Machine-learning estimates, not calculations

[estimated r2SCAN+rVV10] Pm-3m LiTl(100) on P21/c Pt5Se4(001): work of separation = 2 J/m²
[estimated r2SCAN+rVV10] rhombohedral Ti₂O₃(011̄2)/hexagonal NiSb(101̄0) junction: work of separation = 1.4 J/m²
[estimated r2SCAN+rVV10] Zn(0001)/orthorhombic perovskite-type LaGaO₃(100) (remark: this method failed a lab check: a work of adhesion's change between two substrates): work of separation = 0.8 J/m²
[estimated r2SCAN+rVV10] P63/mmc MoS2(0001) on P42/mnm TiO2(101): work of separation = 0.3 J/m²